# Predictions of a model fitted to DFT (not calculations)

Formula	Symmetry	Functional	Interband ε2 (1 eV)
Ta4Rh	I4/m	ML-r2SCAN	58
Ti3P	I-42m	ML-r2SCAN	45
Hf2NbAl	Pm	ML-r2SCAN	38
BaLaCuGe	R3m	ML-r²SCAN+rVV10	23
ZnSn4	P2/c	ML-r2SCAN	73
W3CrB3	Cmcm	ML-r2SCAN	54
Sr2YSb3Zn4	P-4m2	ML-r2SCAN	13
La4GeSbS2	P2/m	ML-r²SCAN+rVV10	4.9
MoRh2Pd8	Immm	ML-r2SCAN	78
La2FeSi3NiAs	P-6m2	ML-r2SCAN	28
SrBi2LaPd4	Cm	ML-r²SCAN+rVV10	23
La2AuZn3	Fmmm	ML-r2SCAN	40
LaNi6Si4	P-6m2	ML-r2SCAN	28
Zr2TiZn	P4/mmm	ML-r2SCAN	40
LaAuIn5	P4/mmm	ML-r2SCAN	42
Sc2Ti8Si	P4/mmm	ML-r2SCAN	40
U2TiIrN	P4/mmm	ML-r2SCAN	40
Y2MgSi2	P4/mbm	ML-r2SCAN	17
Mg15Fe5Ru4	P21	ML-r2SCAN	40
Sc21Al4GaRu7Au3	P-3m1	ML-r2SCAN	37
ordered Te1.5S1.5Pd7	C2/m	ML-r2SCAN	34
La2Au9Bi	P4/mmm	ML-r2SCAN	45
Au2Ir3Pt	Cmmm	ML-r2SCAN	77
ScMn5Pt6	Cmmm	ML-r2SCAN	28
Ta5F2C3	R-3m	ML-r2SCAN	30
La3Y2Al2Ga18Ir5	R3m	ML-r2SCAN	28
ZnPdP2	P4/nmm	ML-r2SCAN	22
CdCu2Pd2Pt4	I4/mmm	ML-r2SCAN	49
YNiAg2	Cmmm	ML-r2SCAN	30
Ba2Nb2GaFeCu4Si5	P-4m2	ML-r2SCAN	28
ScRhSi	Pnma	ML-r2SCAN	28
SrBi2Sb	C2/m	ML-r²SCAN+rVV10	37